Surrogate-model predictions

{"formula": "Nb₃Sn(110) (Pm3̄n) on top of Na₂PtO₂(011) (Immm)", "xc": "ML-estimated r2SCAN+rVV10", "remark": "this method failed a lab check: work of separation", "work of separation [J/m2]": 1.6}
{"formula": "Mo₂B(001) (I4/mcm) on top of Pd₇Se₂(001) (P2₁/c)", "xc": "ML-estimated r2SCAN+rVV10", "work of separation [J/m2]": 4.17}
{"formula": "Pm-3m TaIr3(100) on I4/mmm Hf3Te2(001)", "xc": "ML-estimated r2SCAN+rVV10", "work of separation [J/m2]": 1.76}
{"formula": "ZnSiAs₂(100) (I4̄2d) on top of AlAs(100) (F4̄3m)", "xc": "ML-estimated r2SCAN+rVV10", "work of separation [J/m2]": 2.5}
{"formula": "SrNbO₃(100) (Pnma) on top of Pd(100) (Fm3̄m)", "xc": "ML-estimated r2SCAN+rVV10", "work of separation [J/m2]": 3.22}
{"formula": "HfSi₂(021) (Cmcm) on top of InSe(0001) (P6₃/mmc)", "xc": "ML-estimated r2SCAN+rVV10", "remark": "this method failed a lab check: work of separation", "work of separation [J/m2]": 0.29}
{"formula": "ZrSiS(001) (P4/nmm) on top of Gd₂BiO₂(103) (I4/mmm)", "xc": "ML-estimated r2SCAN+rVV10", "work of separation [J/m2]": 0.89}
{"formula": "Cu₂ZnSnS₄(001) (I4̄) on top of NaMgF₃(010) (Pnma)", "xc": "ML-estimated r2SCAN+rVV10", "work of separation [J/m2]": 0.7}
{"formula": "LuMg(111) (Pm3̄m) on top of TiIr₃(100) (Pm3̄m)", "xc": "ML-estimated r2SCAN+rVV10", "work of separation [J/m2]": 4.6}
{"formula": "RbTmS₂(101̄1) (R3̄m) on top of AlGaN₂(010) (Pmc2₁) [wurtzite (10-10)]", "xc": "ML-estimated r2SCAN+rVV10", "work of separation [J/m2]": 0.84}
{"formula": "SmRh(100) (Pm3̄m) on top of InNbO₄(111̄) (P2/c)", "xc": "ML-estimated r2SCAN+rVV10", "remark": "this method failed a lab check: work of separation", "work of separation [J/m2]": 2.84}
{"formula": "Fm-3m Ag(111) on P42/nmc Nb4O5(201)", "xc": "ML-estimated r2SCAN+rVV10", "work of separation [J/m2]": 1.35}